A fitted model's guesses for possibly hypothetical materials (not simulated directly).

1. VMnRuAl [F-43m]: ML-r2SCAN free-carrier plasma frequency 2.97 eV
2. Nb4CoPt3 [Pmm2]: ML-r2SCAN free-carrier plasma frequency 3.92 eV
3. NbMoSn2 [Cmmm]: ML-r2SCAN free-carrier plasma frequency 4.66 eV
4. Pt2GaCrO8 [Cmmm]: ML-r2SCAN free-carrier plasma frequency 1.48 eV
5. AgSb2O [R3m]: ML-r²SCAN+rVV10, from the Fermi surface mean plasma energy ħω_p 5.16 eV
6. Ti4Nb12Ni21Sn2Ir3 [R3m]: ML-r2SCAN free-carrier plasma frequency 1.83 eV
7. Ba3Pd4In2 [Pa-3]: ML-r2SCAN free-carrier plasma frequency 2.31 eV
8. ordered NdMg0.5Zn13.5Sc3 [Pm]: ML-r2SCAN free-carrier plasma frequency 3.21 eV
9. Ca2MnAl3 [C2]: ML-r2SCAN free-carrier plasma frequency 2.49 eV
10. ScAg2Ir3 [Cmmm]: ML-r2SCAN free-carrier plasma frequency 4.77 eV
11. Sr3SnC [Cmcm]: ML-r2SCAN free-carrier plasma frequency 2.38 eV
12. Zr5Bi4 [I4/m]: ML-r²SCAN+rVV10 free-carrier plasma frequency 2.56 eV
13. Ge5Pd2Sb [I4/mcm]: ML-r2SCAN free-carrier plasma frequency 4.57 eV
14. Zr6Ga2Sc [Immm]: ML-r2SCAN free-carrier plasma frequency 1.97 eV
15. V6IrSb [Pm-3]: ML-r2SCAN free-carrier plasma frequency 2.60 eV
16. Ca2Pt2Cu [C2/c]: ML-r2SCAN free-carrier plasma frequency 3.47 eV
17. Sc2NiSn [P2_1/m]: ML-r2SCAN free-carrier plasma frequency 1.81 eV
18. CeMg7In5Ga2 [P3m1]: ML-r2SCAN free-carrier plasma frequency 4.12 eV
19. Dy3SnC [Pm-3m]: ML-r2SCAN r2SCAN plasma frequency 3.40 eV
20. La3Ru2Cu [P4/mmm]: ML-r2SCAN free-carrier plasma frequency 3.70 eV
21. Ce4N2Te2S [C2/m]: ML-r2SCAN free-carrier plasma frequency 0.65 eV
22. Zr8Ti5Al15Ru3Pb6 [C2/m]: ML-r2SCAN free-carrier plasma frequency 1.91 eV
23. LaNbMn2Si2C [P4/mmm]: ML-r2SCAN free-carrier plasma frequency 2.11 eV
24. BaV5Ge4C2 [P-4m2]: ML-r2SCAN free-carrier plasma frequency 2.36 eV